Machine-learning estimates, not calculations

compound; space group; case; method; result
aluminum arsenide (AlAs); F-43m; interstitial vanadium diffusion, zinc-blende, q=0; ML-predicted r2SCAN; migration barrier 1.4 eV
SiC; -; vacancy-assisted W on Si sites (with V_Si) with charge -2, 4H; ML-estimated r2SCAN; kinetic barrier to long-range diffusion 3.8 eV
LiTaO3; R3c; interstitial Au atom in charge state -1, rhombohedral; ML-predicted r2SCAN; long-range migration barrier 1.1 eV
ZrSiO4; -; interstitially diffusing Sb [+3], zircon-type; ML-predicted HSE06; rate-limiting migration barrier 1.58 eV
ZnTe; F-43m; Y migration by the vacancy mechanism, zinc-blende, on Zn's site, paired with a vacancy of Zn, charge -1; estimated HSE06; migration enthalpy 1.5 eV
rock-salt TiN; -; Zn_N–V_N complex; ML-estimated r2SCAN; migration barrier 3.38 eV
HfO2; Pca21; interstitial cobalt diffusion, polar orthorhombic, charge +1; ML-r2SCAN; rate-limiting migration barrier 1.91 eV
ZnO; P63mc; Ti migration by the interstitial mechanism, wurtzite, charge +2; ML-HSE06; rate-limiting migration barrier 1.18 eV
BAs; F-43m; vacancy-mediated calcium diffusion, zinc-blende, on B's site, paired with a vacancy of B, charge +2; estimated HSE06; long-range migration barrier 3.68 eV
rock-salt MgO; -; As on O moving with a neighbouring V_O in the -1 charge state; ML-r2SCAN; diffusion barrier 4.78 eV
silicon; -; Al atom at an interstitial site with charge 0; estimated r2SCAN; energy barrier for diffusion (excluding formation) 1.38 eV
GeO2; P42/mnm; Br migration by the interstitial mechanism, rutile, charge +3; ML-estimated HSE06; hopping barrier for long-range diffusion 1.73 eV
GaAs; F-43m; interstitial Ta diffusion, zinc-blende, charge +1; ML-r2SCAN; activation energy for migration 1.57 eV
ZnS; F-43m; F interstitial carrying total charge -1, zinc-blende; ML-HSE06; long-range migration barrier 1.16 eV
Ag; -; diffusing F interstitials, fcc; surrogate r2SCAN; migration barrier 0.32 eV
Al2O3; -; diffusing Sc interstitials, q = +1, corundum; ML-r2SCAN; migration barrier 2.6 eV